Estimates for ideal, clean interfaces

P-3m1 Sb2Te (0001) with a Pm-3m TiRu (111) overlayer
functional: ML-predicted r²SCAN+rVV10
work of separation: 3.26 J/m²

P-6m2 InSe (0001) with a Fd-3m PrPt2 (111) overlayer
functional: ML-predicted r²SCAN+rVV10
remark: this method failed a lab check: work of separation
work of separation: 1.27 J/m²

I4/mcm TlSe (100) with an Im-3m Ta (111) overlayer
functional: ML-predicted r²SCAN+rVV10
remark: this method failed a lab check: work of separation
work of separation: 2.84 J/m²

P213 PtAl (110) with a Pm-3m TiRu (110) overlayer
functional: ML-predicted r²SCAN+rVV10
work of separation: 3.86 J/m²